Learned estimates of DFT results for materials that may not exist (not first-principles results).

We ran ML-HSE06 with spin–orbit coupling on the interface of GaAs0.5625Sb0.4375 with In0.125Ga0.875P grown on InP(001) (remark: this method failed a lab check) and found that its hole barrier from the first layer into the second is 0.43 eV. We ran ML-HSE06 with spin–orbit coupling on InAs0.375P0.625/In0.3125Al0.6875As0.6875P0.3125 on In0.625Ga0.375P(110) (remark: this method failed a lab check) and found that its hole barrier from the first layer into the second is 0.43 eV. When the interface of Al0.1875Ga0.8125As with In0.1875Al0.8125As grown on AlAs0.5625P0.4375(110) is calculated with ML-HSE06 with spin–orbit coupling (remark: this method failed a lab check), the hole barrier from the first layer into the second is 0.26 eV. We ran ML-HSE06 with spin–orbit coupling on the interface of In0.125Al0.3125Ga0.5625Sb with In0.375Al0.625As0.5Sb0.5 grown on GaSb(001) (remark: this method failed a lab check) and found that its hole barrier from the first layer into the second is 0.44 eV. We ran ML-HSE06 with spin–orbit coupling on AlSb/In0.3125Ga0.6875Sb on InP(001) (remark: this method failed a lab check) and found that its hole barrier from the first layer into the second is -0.57 eV. When the interface of MgS with In0.5625Ga0.4375As0.0625P0.9375 grown on GaAs(110) is calculated with ML-HSE06 with spin–orbit coupling (remark: this method failed a lab check), the hole barrier from the first layer into the second is -2.21 eV. When AlAs0.875P0.125/Al0.9375Ga0.0625As0.5P0.375Sb0.125 on Ge(001) is calculated with ML-HSE06 with spin–orbit coupling (remark: this method failed a lab check), the hole barrier from the first layer into the second is -0.21 eV. We ran ML-HSE06 with spin–orbit coupling on AlAs0.5625P0.4375/InP on GaAs(001) (remark: this method failed a lab check) and found that its hole barrier from the first layer into the second is -0.39 eV. When In0.1875Al0.625Ga0.1875As0.375P0.625/Hg0.25Mg0.75S on GaAs(001) is calculated with ML-HSE06 with spin–orbit coupling (remark: this method failed a lab check), the hole barrier from the first layer into the second is 1.29 eV. When Al0.25Ga0.75As0.5625Sb0.4375/In0.5625Al0.4375As0.5P0.5 on GaAs(001) is calculated with ML-HSE06 with spin–orbit coupling (remark: this method failed a lab check), the hole barrier from the first layer into the second is 0.82 eV. We ran ML-HSE06 with spin–orbit coupling on the interface of GaSb with In0.5Al0.5As0.5625P0.4375 grown on InAs(001) (remark: this method failed a lab check) and found that its hole barrier from the first layer into the second is 0.82 eV. When the interface of InP with MgS grown on InP(001) is calculated with ML-HSE06 with spin–orbit coupling (remark: this method failed a lab check), the hole barrier from the first layer into the second is 1.81 eV. We ran ML-HSE06 with spin–orbit coupling on the interface of In0.8125Ga0.1875As with In0.5625Ga0.4375As0.8125Sb0.1875 grown on InP(001) (remark: this method failed a lab check) and found that its hole barrier from the first layer into the second is -0.18 eV. When Si0.78125Ge0.21875/Si0.4375Ge0.5625 on Si0.25Ge0.75(001) is calculated with ML-HSE06 with spin–orbit coupling (remark: this method failed a lab check), the hole barrier from the first layer into the second is -0.17 eV. When the interface of In0.0625Al0.75Ga0.1875N with Al0.125Ga0.875N grown on AlN(0001) is calculated with ML-HSE06 with spin–orbit coupling (remark: this method failed a lab check), the hole barrier from the first layer into the second is -0.45 eV. We ran ML-HSE06 with spin–orbit coupling on GaSb/In0.1875Al0.5625Ga0.25As on InP(001) (remark: this method failed a lab check) and found that its hole barrier from the first layer into the second is 1.07 eV.